Predictions of a model fitted to DFT for real and hypothetical materials

Formula  Functional  Density ρ [g/cm^3]
amorphous Sb17Ge20Si19Se44  an ML model of a learned potential  4.2
non-crystalline Ga25Ge17As42Se16 (at.%)  an ML model of a learned potential  4.8
non-crystalline Ga18Ge23Sb8Te51 (at.%)  an ML model of a learned potential  5.4
amorphous Si92Sr4Mg4 oxide  an ML model of a learned potential  2.3
amorphous Ge21Si4Te75  an ML model of a learned potential  5.2
amorphous Si65Ta29Sr6 oxide  an ML model of a learned potential  3.8
non-crystalline (Y2O3)0.49(Al2O3)0.26(Sc2O3)0.173(SiO2)0.077  an ML model of a learned potential  4.3
amorphous As95Y5 oxynitride with 20% N  an ML model of a learned potential  4.0
amorphous Sr53Si47 oxynitride with 29% N  an ML model of a learned potential  3.8
amorphous As51Te49  an ML model of a learned potential  5.3
non-crystalline Si22Sb24Se54 (at.%)  an ML model of a learned potential  4.0
non-crystalline Ge6Si15Te79 (at.%)  an ML model of a learned potential  5.0
non-crystalline As44Sb21S35 (at.%)  an ML model of a learned potential  4.2
non-crystalline (Al2O3)0.359(SiO2)0.438(Sc2O3)0.203  an ML model of a learned potential  2.9
amorphous Al49Si45Y6 oxynitride with 7% N  an ML model of a learned potential  2.8
non-crystalline (La2O3)0.386(SiO2)0.485(Al2O3)0.129  an ML model of a learned potential  4.7
non-crystalline Si0.79Ti0.21ON0.667  an ML model of a learned potential  2.9
non-crystalline (Al2O3)0.366(SiO2)0.592(La2O3)0.042  an ML model of a learned potential  2.8
amorphous Ge17Ga5Te78  an ML model of a learned potential  5.4
amorphous Si55Al41La4 oxide  an ML model of a learned potential  2.6
non-crystalline Sb18Se82 (at.%)  an ML model of a learned potential  4.7
non-crystalline Ge11As46Se43 (at.%)  an ML model of a learned potential  4.3
non-crystalline (Y2O3)0.225(SiO2)0.462(SrO)0.287(Ta2O5)0.025  an ML model of a learned potential  4.2
amorphous Y2O3/Sc2O3/Ta2O5-doped SiO2 (3.8 mol% Y2O3, 2.2 mol% Sc2O3 and 1.6 mol% Ta2O5)  an ML model of a learned potential  2.5
amorphous Si55La22Al23 oxynitride with 39% N  an ML model of a learned potential  3.8
amorphous Al48Sb45Ti7 oxide  an ML model of a learned potential  4.0
non-crystalline Ge26As14Te16Se44 (at.%)  an ML model of a learned potential  4.5
amorphous Ge45Sc35Mg20 oxide  an ML model of a learned potential  3.7
amorphous As19Sb9Si15Te45Se12  an ML model of a learned potential  4.7
non-crystalline Ga4Ge33Si18As30S15 (at.%)  an ML model of a learned potential  4.1
non-crystalline Ga19As9Te72 (at.%)  an ML model of a learned potential  5.4
amorphous Si86Sc7Y7 oxide  an ML model of a learned potential  2.4